formula, space group, functional, resistivity–mean free path product along the best axis [×10⁻¹⁶ Ω m²]
Y₃Te₄, "I4₁/a, no. 88", ML-r2SCAN+rVV10, 31.4
Ta2Rh2Au, P4/mbm, ML-r2SCAN meta-GGA, 11.3
In₃Cr₅Tb₅Sr₂, "Fmmm, no. 69", ML-r2SCAN meta-GGA, 27.6
Bi₂CuPd₉, "P4/mmm, no. 123", ML-r2SCAN meta-GGA, 20.8
W₆Fe₂GaNb₈Sm, "Cm, no. 8", ML-r2SCAN meta-GGA, 16.1
Au₃PtZn₄Ti₂, "P3m1, no. 156", ML-r2SCAN meta-GGA, 16.9
Mg2Ga, P4/nmm, ML-r2SCAN meta-GGA, 10.5
InCd₃Ag₃, "Ama2, no. 40", ML-r2SCAN meta-GGA, 11.7
Al₄Cu₅Ba₂, "C2/m, no. 12", ML-r2SCAN meta-GGA, 17.7
Ni₃Sr₄C₅, "C2/m, no. 12", ML-r2SCAN meta-GGA, 44.0
Pd₆In₂Mg₂Ca₅, "R3̄m, no. 166", ML-r2SCAN meta-GGA, 17.8
Ga₂Zn₂Pt₂Mg, "R3̄m, no. 166", ML-r2SCAN meta-GGA, 9.7